NaBiOTe (P4/nmm) was studied in ML-DFT (r2SCAN), where its C66 equals 36.0 GPa.
Within ML-DFT (r2SCAN), CuSO3 (#14) is found to have a C66 of 15.3 GPa.
Al5Fe6Hg6Pd5 (P1) was studied in ML-DFT (r2SCAN), where its C66 equals 39.6 GPa.
ZrCaSrO (#139) was studied in ML-DFT (r2SCAN), where its C66 equals 34.3 GPa.
MnNa3F7 (#127) was studied in ML-r2SCAN+U, where its C66 equals 25.5 GPa.
NiY6Se3S2 (#12) was studied in ML-DFT (r2SCAN), where its C66 equals 44.5 GPa.
AgIn2MnBa6 (#63) was studied in ML-DFT (r2SCAN), where its C66 equals 10.9 GPa.
Within ML-DFT (r2SCAN), CuCd(SO3)2 (P21/c) is found to have a C66 of 19.7 GPa.
Within ML-r2SCAN+rVV10, C6H6ClCdCrO3 (#2) is found to have a C66 of 6.2 GPa.
CoIn2F8 (Pmmn) was studied in ML-r2SCAN+U, where its C66 equals 22.5 GPa.
Zr2FeCaO6 (#137) was studied in ML-r2SCAN+U, where its C66 equals 97.4 GPa.
Zn3Rh4Mo (#123) was studied in ML-DFT (r2SCAN), where its C66 equals 63.1 GPa.
BaIr5B3 (Cm) was studied in ML-DFT (r2SCAN), where its C66 equals 78.4 GPa.
Y4CBi2 (C2/m) was studied in ML-r2SCAN+rVV10, where its C66 equals 38.5 GPa.
Within ML-DFT (r2SCAN), LaRuRhC2 (F222) is found to have a C66 of 80.6 GPa.
NbGaFeO6 (#15) was studied in ML-r2SCAN+U, where its C66 equals 90.8 GPa.
Cr6W2Mo (C2/m) was studied in ML-DFT (r2SCAN), where its C66 equals 127.3 GPa.
Within ML-DFT (r2SCAN), Hf4AlZnGa6 (Pm) is found to have a C66 of 91.0 GPa.
Within ML-DFT (r2SCAN), Zn5PtTi4 (#47) is found to have a C66 of 91.4 GPa.
Within ML-r2SCAN+U, Ge11O18 (#1) is found to have a C66 of 46.4 GPa.
Within ML-DFT (r2SCAN), CaSr2CBi (#123) is found to have a C66 of 25.9 GPa.
AuRh3GaMg3Ca2 (#23) was studied in ML-DFT (r2SCAN), where its C66 equals 34.4 GPa.
Ta3NaO8 (#14) was studied in ML-DFT (r2SCAN), where its C66 equals 69.0 GPa.
PtSrGe2Si (#107) was studied in ML-DFT (r2SCAN), where its C66 equals 44.4 GPa.
Within ML-DFT (r2SCAN), Zr4MnIr (P4/mcc) is found to have a C66 of 25.2 GPa.
In9Ru2Ca3 (#71) was studied in ML-DFT (r2SCAN), where its C66 equals 36.5 GPa.
MnFe3Sn8 (I4/mcm) was studied in ML-DFT (r2SCAN), where its C66 equals 50.4 GPa.
Within ML-DFT (r2SCAN), Sr2AlGa3Ge4 (P-4m2) is found to have a C66 of 19.9 GPa.
Within ML-r2SCAN+rVV10, Ca2YBiTe6Au2 (#63) is found to have a C66 of 21.7 GPa.
Within ML-DFT (r2SCAN), Au5Mo (#65) is found to have a C66 of 37.1 GPa.
PtRhYLa (#38) was studied in ML-DFT (r2SCAN), where its C66 equals 36.2 GPa.
ScRh2Nb (#139) was studied in ML-DFT (r2SCAN), where its C66 equals 99.5 GPa.